Li3MnPdO6 in #166
functional: ML-r2SCAN
predicted E_gap: 0.00 eV

CdTe5Se in #123
functional: ML-r2SCAN
Drude plasma frequency: 6.54 eV

Sr3HgSe4 in #121
functional: ML-r2SCAN+rVV10
predicted E_gap: 1.69 eV

CsAcF4 in #123
functional: ML-r2SCAN
me*: 0.53 m₀

CdBrI in #62
functional: ML-r2SCAN+rVV10
remark: without LO-TO splitting
maximum zone-center phonon frequency (no LO-TO splitting): 169 cm⁻¹

MgO-SiO2-SnO2-Al2O3 glass (29.3 mol% SiO2, 26.2 mol% SnO2 and 4.7 mol% Al2O3, balance MgO)
functional: ML-r2SCAN+rVV10
remark: a learned potential made the glass
gravimetric density: 3.98 g cm⁻³

Sr2GaGeN in #11, C_{N}
functional: ML-r2SCAN with HSE06 band edges
remark: further charges may be stable
(+/0) CTL above the VBM: 0.01 eV

Sr2Pd4PtSn3 in #115, (001) surface plane
functional: ML-r2SCAN
γ_surf: 0.94 J m⁻²

amorphous La69Al24Nb7 oxide
functional: ML-r2SCAN+rVV10
remark: a learned potential made the glass
per-atom formation energy: -3.56 eV/atom

C2/c V2Se9(110) on R-3m SrCN2(01-12)
functional: ML-r2SCAN+rVV10 with HSE06 band edges
valence band lineup (V2Se9 measured from SrCN2): 0.44 eV

GdRh4B4 in #137
functional: ML-r2SCAN
enthalpy of formation: -0.62 eV/atom

Zr12Sn3VO32 in #121, (101) surface plane
functional: ML-r2SCAN
ionization potential: 5.20 eV

MnPd3Ge2 in #62, (011) surface plane
functional: ML-r2SCAN
γ_surf: 1.24 J m⁻²

Mo2O in #164, (0001) surface plane
functional: ML-PBEsol
γ_surf: 1.25 J m⁻²

ZnAlBS4 in I-4, (312) surface
functional: ML-r2SCAN
γ_surf: 0.62 J m⁻²

Tl(0001) bonded to Ta2B(101)
functional: ML-r2SCAN+rVV10
remark: this method failed a lab check
separation work: 2.16 J m⁻²

Y2TiCoCuGe in P4/nmm, neutral Co vacancy, Co-rich
functional: ML-r2SCAN
formation energy E_f: 1.01 eV

SiO2-Y2O3-MgO glass (17.5 mol% MgO and 17 mol% Y2O3, balance SiO2)
functional: ML-r2SCAN
remark: a learned potential made the glass
ΔE_form: -3.19 eV/atom

Y2O3-SiO2-SrO-TiO2 glass (24.2 mol% Y2O3, 17.4 mol% SrO and 13.7 mol% TiO2, balance SiO2)
functional: ML-r2SCAN
remark: a learned potential made the glass
predicted band gap including tail states: 3.58 eV

Al2O3-TiO2-Bi2O3 glass (41.8 mol% Al2O3 and 7.5 mol% Bi2O3, balance TiO2)
functional: ML-r2SCAN+rVV10
remark: a learned potential made the glass
gravimetric density: 4.20 g cm⁻³

Sr11Zn8Bi14 in #12, (201) surface plane
functional: ML-r2SCAN
γ_surf: 0.49 J m⁻²

AlxGa1−xSb (x = 0.5625)/InxAl1−xAs (x = 0.5625) grown on InP(001)
functional: ML-HSE06 + spin-orbit coupling
remark: this method failed a lab check
conduction band lineup (In0.5625Al0.4375As measured from Al0.5625Ga0.4375Sb): -0.49 eV

CoCu3 in #166, (0001) surface plane
functional: ML-r2SCAN
γ_surf: 1.53 J m⁻²

P6_3/mmc PtSb(10-10)/Fm-3m SrF2(111) stack
functional: ML-r2SCAN+rVV10
remark: this method failed a lab check
ideal work of separation (W_sep): 0.29 J m⁻²